Machine-learning estimates, not calculations

Q: What does estimated r²SCAN+rVV10 give for F-43m TiPtGe(110) on Ama2 Sr2GeSe4(100)?
A: The work of separation W$_{sep}$ is 1.13 J/m^2.

Q: What does estimated r²SCAN+rVV10 give for monoclinic Ni$_{3}$Sn$_{4}$(100) grown on hexagonal ZrTe(11$\bar{2}$0)?
A: The work of separation W$_{sep}$ is 1.92 J/m^2.

Task: estimate the estimated r²SCAN+rVV10 result for orthorhombic InS(101) grown on 6H SiC(0001)B.
Answer: work of separation W$_{sep}$ 1.84 J/m^2

Q: What does estimated r²SCAN+rVV10 give for rhombohedral B(01$\bar{1}$2) grown on tetragonal PtS(001)?
A: The work of separation W$_{sep}$ is 3.21 J/m^2.

Q: What does estimated r²SCAN+rVV10 give for cubic LaPt$_{2}$(110) grown on cubic Rb$_{2}$Se(110) (remark: this method failed a lab check: work of separation)?
A: The work of separation W$_{sep}$ is 0.94 J/m^2.

Task: estimate the estimated r²SCAN+rVV10 result for tetragonal CoPt(100) grown on trigonal SiO$_{2}$(10$\bar{1}$0) (remark: this method failed a lab check: work of separation).
Answer: work of separation W$_{sep}$ 2.25 J/m^2

Q: What does estimated r²SCAN+rVV10 give for cubic Ti$_{3}$InN(100) grown on cubic SrPd$_{2}$(100)?
A: The work of separation W$_{sep}$ is 2.62 J/m^2.

Q: What does estimated r²SCAN+rVV10 give for P6322 Ni3N(0001) on I4/mmm In(001)?
A: The work of separation W$_{sep}$ is 2.84 J/m^2.

Q: What does estimated r²SCAN+rVV10 give for tetragonal MoSi$_{2}$(001) grown on rhombohedral LiNbO$_{3}$(11$\bar{2}$0) (remark: this method failed a lab check: work of separation)?
A: The work of separation W$_{sep}$ is 1.68 J/m^2.

Task: estimate the estimated r²SCAN+rVV10 result for cubic YNi$_{2}$(110) grown on cubic HfB$_{12}$(110).
Answer: work of separation W$_{sep}$ 5.02 J/m^2

Q: What does estimated r²SCAN+rVV10 give for P-3m1 Ba5Nb4O15(0001) on P63/mmc ScAl3C3(0001)?
A: The work of separation W$_{sep}$ is 1.82 J/m^2.

Task: estimate the estimated r²SCAN+rVV10 result for orthorhombic PdGe(011) grown on cubic Al(100).
Answer: work of separation W$_{sep}$ 1.88 J/m^2

Q: What does estimated r²SCAN+rVV10 give for tetragonal MnAl(201) grown on cubic Li$_{3}$Sb(110) (remark: this method failed a lab check: work of separation)?
A: The work of separation W$_{sep}$ is 1.43 J/m^2.

Q: What does estimated r²SCAN+rVV10 give for hexagonal Co(10$\bar{1}$0) grown on hexagonal AlB$_{2}$(10$\bar{1}$1)?
A: The work of separation W$_{sep}$ is 4.24 J/m^2.

Q: What does estimated r²SCAN+rVV10 give for orthorhombic Ga(001) grown on cubic CsH(100) (remark: this method failed a lab check: work of separation)?
A: The work of separation W$_{sep}$ is 0.69 J/m^2.

Q: What does estimated r²SCAN+rVV10 give for I4/mcm Zr2Ni(101) on P-3m1 MgCl2(0001) (remark: this method failed a lab check: work of separation)?
A: The work of separation W$_{sep}$ is 0.39 J/m^2.

Task: estimate the estimated r²SCAN+rVV10 result for orthorhombic Si$_{2}$N$_{2}$O(110) grown on tetragonal CuBS$_{2}$(101).
Answer: work of separation W$_{sep}$ 1.18 J/m^2

Q: What does estimated r²SCAN+rVV10 give for hexagonal Hf(0001) grown on orthorhombic BaGeO$_{3}$(001) (remark: this method failed a lab check: work of separation)?
A: The work of separation W$_{sep}$ is 1.5 J/m^2.

Task: estimate the estimated r²SCAN+rVV10 result for P4/nmm PaAs2(001) on P21/m HfS3(001) (remark: this method failed a lab check: work of separation).
Answer: work of separation W$_{sep}$ 0.35 J/m^2

Task: estimate the estimated r²SCAN+rVV10 result for I-4 Ti3Ge(110) on Pm-3m ScAl3(111).
Answer: work of separation W$_{sep}$ 2.79 J/m^2

Q: What does estimated r²SCAN+rVV10 give for cubic GaAs(100) grown on orthorhombic CaZrO$_{3}$(010)?
A: The work of separation W$_{sep}$ is 1.33 J/m^2.

Task: estimate the estimated r²SCAN+rVV10 result for hexagonal VP(10$\bar{1}$0) grown on trigonal CaMg$_{2}$Sb$_{2}$(10$\bar{1}$1) (remark: this method failed a lab check: work of separation).
Answer: work of separation W$_{sep}$ 0.72 J/m^2

Q: What does estimated r²SCAN+rVV10 give for orthorhombic MoGe$_{2}$(101) grown on cubic BeS(110) (remark: this method failed a lab check: work of separation)?
A: The work of separation W$_{sep}$ is 0.75 J/m^2.

Q: What does estimated r²SCAN+rVV10 give for P63/mmc YSF(0001) on Fm-3m CaSe(100)?
A: The work of separation W$_{sep}$ is 0.87 J/m^2.

Q: What does estimated r²SCAN+rVV10 give for tetragonal ZrSiS(001) grown on tetragonal AlInP$_{2}$(001) [zincblende (100)] (remark: this method failed a lab check: work of separation)?
A: The work of separation W$_{sep}$ is 0.39 J/m^2.

Q: What does estimated r²SCAN+rVV10 give for tetragonal RuO$_{2}$(100) grown on cubic TmNiSb(110) (remark: this method failed a lab check: work of separation)?
A: The work of separation W$_{sep}$ is 2.91 J/m^2.

Q: What does estimated r²SCAN+rVV10 give for P42/mnm V8N(100) on Pm-3m Pd3Sn(100)?
A: The work of separation W$_{sep}$ is 4.92 J/m^2.

Task: estimate the estimated r²SCAN+rVV10 result for hexagonal Ti(0001) grown on tetragonal GdVO$_{4}$(110) (remark: this method failed a lab check: work of separation).
Answer: work of separation W$_{sep}$ 2.89 J/m^2

Q: What does estimated r²SCAN+rVV10 give for Bi(0001) on LaGaO3(010) (orthorhombic perovskite structure) (remark: this method failed a lab check: a work of adhesion's change between two substrates)?
A: The work of separation W$_{sep}$ is 1 J/m^2.

Task: estimate the estimated r²SCAN+rVV10 result for orthorhombic RuB$_{2}$(110) grown on cubic ScPt(111).
Answer: work of separation W$_{sep}$ 3.27 J/m^2

Q: What does estimated r²SCAN+rVV10 give for cubic KF(100) grown on monoclinic HfZrO$_{4}$(001) [ferroelectric hafnia (100)]?
A: The work of separation W$_{sep}$ is 0.88 J/m^2.

Q: What does estimated r²SCAN+rVV10 give for rhombohedral Bi$_{4}$Se$_{3}$(0001) grown on orthorhombic Ga(001)?
A: The work of separation W$_{sep}$ is 0.66 J/m^2.